ML estimates for real and hypothetical materials.

With ML-r2SCAN, we obtain for orthorhombic Ta3NiIr2Zn2In (space group Amm2) a colour parameter L* of 78.7. With ML-r2SCAN, we obtain for monoclinic Ag2GaZn (space group C2/c) a colour parameter L* of 89.3. With ML-r2SCAN, we obtain for trigonal ordered SrMg0.875Zn0.125Pd2 (space group P3m1) a colour parameter L* of 78.0. With ML-r2SCAN, we obtain for La2IrAu3Ga4 (space group P-4m2) a colour parameter L* of 78.8. With ML-r2SCAN, we obtain for orthorhombic MgPd2Sb2 (space group Pmmn) a colour parameter L* of 77.2. Calculations on cubic Co2YIn (space group Fm-3m) with ML-r2SCAN yield a colour parameter L* of 76.4. With ML-r2SCAN, we obtain for triclinic Co4Nb2W (space group P-1) a colour parameter L* of 80.6. With ML-r2SCAN, we obtain for hexagonal MgCu3SnPt3F2 (space group P6/mmm) a colour parameter L* of 76.5. Calculations on Ca10Cd42In3P21 (space group Pmmn) with ML-r2SCAN yield a colour parameter L* of 73.6. With ML-r2SCAN, we obtain for Fe18Te2Br4N2O (space group P-31m) a colour parameter L* of 73.1. With ML-r2SCAN, we obtain for tetragonal LaAl2Zn4 (space group I4/mmm) a colour parameter L* of 86.8. With ML-r2SCAN, we obtain for orthorhombic LaInPtAl (space group Cmc2_1) a colour parameter L* of 78.2. Calculations on monoclinic LuPt2Fe2 (space group C2/m) with ML-r2SCAN yield a colour parameter L* of 78.9. Calculations on tetragonal PdAgSi (space group P4/nmm) with ML-r2SCAN yield a colour parameter L* of 79.9. With ML-r2SCAN, we obtain for LiNb8O10 (space group Pm) a colour parameter L* of 70.3. With ML-r2SCAN, we obtain for CaEr3Au4 (space group I4/mmm) a colour parameter L* of 71.7. Calculations on orthorhombic BaMgAl2 (space group Pmmn) with ML-r2SCAN yield a colour parameter L* of 79.8. With ML-r2SCAN, we obtain for tetragonal TmCr2IrPt3 (space group I4/mmm) a colour parameter L* of 80.1. With ML-r2SCAN, we obtain for monoclinic AuAl5Si4 (space group Pm) a colour parameter L* of 78.6. With ML-r2SCAN, we obtain for Ba2Mg5In3 (space group P-4m2) a colour parameter L* of 80.4. With ML-r2SCAN, we obtain for ZnSn5 (space group P4/mmm) a colour parameter L* of 95.8. With ML-r2SCAN, we obtain for CaIrS2 (space group Cmcm) a colour parameter L* of 63.4. With ML-r2SCAN+rVV10, we obtain for monoclinic IrV5Te12 (space group Cm) a colour parameter L* of 70.3. With ML-r2SCAN+rVV10, we obtain for AsMn4S8 (space group C2/m) a colour parameter L* of 68.8. With ML-r2SCAN, we obtain for monoclinic Mg3Zr6Ga2 (space group C2/m) a colour parameter L* of 79.3. Calculations on Sr5Ag4Zn (space group P4/mmm) with ML-r2SCAN yield a colour parameter L* of 71.1. With ML-r2SCAN, we obtain for rhombohedral Nb2Ge (space group R-3) a colour parameter L* of 78.7. Calculations on Mo2Co2Au (space group P4/mbm) with ML-r2SCAN yield a colour parameter L* of 82.2. Calculations on orthorhombic Sc6Ga2Sn (space group Immm) with ML-r2SCAN yield a colour parameter L* of 75.6. With ML-r2SCAN, we obtain for tetragonal YbZnIn (space group P4/mmm) a colour parameter L* of 82.1. With ML-r2SCAN, we obtain for monoclinic AuCu3Sn (space group P2_1) a colour parameter L* of 86.3. With ML-r2SCAN, we obtain for tetragonal Yb5Ga3 (space group P4/ncc) a colour parameter L* of 80.7.